According to ML-r2SCAN+rVV10, single-layer WSi2N4/TiC(100) has an unrelaxed interfacial cleavage energy of 0.40 J/m2.
According to ML-r2SCAN+rVV10, monolayer WSi2N4 on Sn(100) has an unrelaxed interfacial cleavage energy of 0.33 J/m2.
According to ML-r2SCAN+rVV10, single-layer SnSe2/TaSe2 has an unrelaxed interfacial cleavage energy of 0.24 J/m2.
At the ML-r2SCAN+rVV10 level, single-layer PbI2/Co(0001) shows an unrelaxed interfacial cleavage energy of 0.59 J/m2.
According to ML-r2SCAN+rVV10, monolayer HfSe2 on Ir(100) has an unrelaxed interfacial cleavage energy of 1.54 J/m2.
At the ML-r2SCAN+rVV10 level, single-layer phosphorene/Cd(10-10) shows an unrelaxed interfacial cleavage energy of 0.51 J/m2.
At the ML-r2SCAN+rVV10 level, single-layer WSi2N4/Zn(0001) shows an unrelaxed interfacial cleavage energy of 0.38 J/m2.
At the ML-r2SCAN+rVV10 level, single-layer ZrSe2/VSe2 shows an unrelaxed interfacial cleavage energy of 0.27 J/m2.
According to ML-r2SCAN+rVV10, monolayer HfSe2 on Bi(0001) has an unrelaxed interfacial cleavage energy of 0.29 J/m2.
According to ML-r2SCAN+rVV10, monolayer WSSe (S side down) on NiAl(110) has an unrelaxed interfacial cleavage energy of 0.65 J/m2.
At the ML-r2SCAN+rVV10 level, single-layer SnS2/Tl(10-10) shows an unrelaxed interfacial cleavage energy of 0.54 J/m2.
According to ML-r2SCAN+rVV10, single-layer MoTe2/ZrN(100) has an unrelaxed interfacial cleavage energy of 1.23 J/m2.